tetragonal Ag2BeSiTe4 (space group I-42m), P incorporated on the Si sublattice (PSi) | ML-HSE06 (remark: further charges may be stable) | transition level ε(+/0) measured from the VBM: 0.2 eV
monoclinic BCdLiS3 (space group Cc), interstitial S (S_i) | ML-r²SCAN+rVV10 with HSE06 band edges (remark: further charges may be stable) | transition level ε(+/0) measured from the VBM: 0.6 eV
magnesium cadmium zinc telluride (MgCdZn2Te4) (space group I-42m, No. 121), B incorporated on the Zn sublattice | ML-HSE06 (remark: further charges may be stable) | transition level ε(+/0) measured from the VBM: 1.4 eV
BaS3 (space group P-421m), Se on S's site | ML-r²SCAN+rVV10 with HSE06 band edges (remark: further charges may be stable) | transition level ε(+/0) measured from the VBM: 0.2 eV
KHg2AlTe4 (space group I-42m), Ag on Hg's site | ML-DD-RSH-CAM (remark: further charges may be stable) | transition level ε(+/0) measured from the VBM: 0.1 eV
orthorhombic Cd2MgS3 (space group Imm2), Hg incorporated on the Cd sublattice (HgCd) | ML-HSE06 (remark: further charges may be stable) | transition level ε(+/0) measured from the VBM: 0.0 eV
monoclinic Cs3GaO3 (space group C2/m), F incorporated on the O sublattice (FO) | ML-HSE06 (remark: further charges may be stable) | transition level ε(+/0) measured from the VBM: 3.6 eV
orthorhombic LaRhO3 (lanthanum rhodate) (space group Pnma), F incorporated on the O sublattice (FO) | ML-HSE06 (remark: further charges may be stable) | transition level ε(+/0) measured from the VBM: 1.5 eV